Estimates for ideal, clean interfaces

{"formula": "Pnnm InS(101) on C2/m Al2O3(100)", "xc": "ML-estimated r2SCAN+rVV10", "work of separation per unit area [J/m²]": 0.4}
{"formula": "cubic Mo3Ge(100) with a cubic TiC(100) overlayer", "xc": "ML-estimated r2SCAN+rVV10", "work of separation per unit area [J/m²]": 3.1}
{"formula": "CuAu(101) bonded to B-terminated TaB2(0001)", "xc": "ML-estimated r2SCAN+rVV10", "remark": "this method has passed no lab check, and failed one on pairs that react", "interface separation energy [J/m²]": 2.5}
{"formula": "hexagonal LiPd(10-11) with a monoclinic Pt3Si(110) overlayer", "xc": "ML-estimated r2SCAN+rVV10", "work of separation per unit area [J/m²]": 3}
{"formula": "orthorhombic Rb2PtS2(011) with a trigonal La2O2S(0001) overlayer", "xc": "ML-estimated r2SCAN+rVV10", "work of separation per unit area [J/m²]": 0.4}
{"formula": "cubic GaSb(110) with a cubic YB12(110) overlayer", "xc": "ML-estimated r2SCAN+rVV10", "remark": "this method failed a lab check: work of separation", "work of separation per unit area [J/m²]": 1.6}
{"formula": "rhombohedral SnSb2Te4(0001) with a trigonal CaCd2As2(0001) overlayer", "xc": "ML-estimated r2SCAN+rVV10", "work of separation per unit area [J/m²]": 0.5}
{"formula": "orthorhombic Rh2S3(010) with a tetragonal AlInAs2(100) [zincblende (110)] overlayer", "xc": "ML-estimated r2SCAN+rVV10", "work of separation per unit area [J/m²]": 1.6}
{"formula": "P63/mcm Ti5Si3(0001) on Cmce Ga(001)", "xc": "ML-estimated r2SCAN+rVV10", "work of separation per unit area [J/m²]": 3.2}
{"formula": "orthorhombic Ag2GeO3(010) with a hexagonal Hf(0001) overlayer", "xc": "ML-estimated r2SCAN+rVV10", "remark": "this method failed a lab check: work of separation", "work of separation per unit area [J/m²]": 5.1}
{"formula": "orthorhombic PdSi(101) with a trigonal Ti6O(0001) overlayer", "xc": "ML-estimated r2SCAN+rVV10", "work of separation per unit area [J/m²]": 4}
{"formula": "tetragonal CdZnTe2(100) [zincblende (110)] with a tetragonal In(110) overlayer", "xc": "ML-estimated r2SCAN+rVV10", "remark": "this method failed a lab check: work of separation", "work of separation per unit area [J/m²]": 0.5}
{"formula": "rhombohedral YI3(0001) with a hexagonal AlTi4N3(0001) overlayer", "xc": "ML-estimated r2SCAN+rVV10", "remark": "this method failed a lab check: work of separation", "work of separation per unit area [J/m²]": 0.7}
{"formula": "orthorhombic TlF(001) with a cubic HfO2(111) overlayer", "xc": "ML-estimated r2SCAN+rVV10", "work of separation per unit area [J/m²]": 0.4}
{"formula": "trigonal Pr2O3(0001) with a hexagonal LaCu2(0001) overlayer", "xc": "ML-estimated r2SCAN+rVV10", "remark": "this method failed a lab check: work of separation", "work of separation per unit area [J/m²]": 1.2}
{"formula": "P63/mmc Mg(0001) on R-3m B13C2(01-15)", "xc": "ML-estimated r2SCAN+rVV10", "work of separation per unit area [J/m²]": 2.9}
{"formula": "hexagonal InGaO3(0001) with a tetragonal Bi2O2Se(112) overlayer", "xc": "ML-estimated r2SCAN+rVV10", "work of separation per unit area [J/m²]": 0.9}
{"formula": "Pnnm CuSe2(101) on Pm-3m PdCu3(111)", "xc": "ML-estimated r2SCAN+rVV10", "work of separation per unit area [J/m²]": 1.8}
{"formula": "hexagonal Pd2Si(11-21) with a tetragonal TiSb2(112) overlayer", "xc": "ML-estimated r2SCAN+rVV10", "work of separation per unit area [J/m²]": 2}
{"formula": "I4/mmm MoSi2(001) on Fm-3m NdSe(100)", "xc": "ML-estimated r2SCAN+rVV10", "work of separation per unit area [J/m²]": 1.9}
{"formula": "Fm-3m Ag(110) on F-43m ScNiBi(100)", "xc": "ML-estimated r2SCAN+rVV10", "remark": "this method failed a lab check: work of separation", "work of separation per unit area [J/m²]": 1.7}
{"formula": "tetragonal NiSi3P4(100) with a cubic Co(100) overlayer", "xc": "ML-estimated r2SCAN+rVV10", "remark": "this method failed a lab check: work of separation", "work of separation per unit area [J/m²]": 3.4}
{"formula": "Al(111) bonded to RuB2(110)", "xc": "ML-estimated r2SCAN+rVV10", "remark": "this method has passed no lab check, and failed one on pairs that react", "interface separation energy [J/m²]": 2.8}
{"formula": "cubic RuSe2(100) with a tetragonal BaHCl(101) overlayer", "xc": "ML-estimated r2SCAN+rVV10", "work of separation per unit area [J/m²]": 1}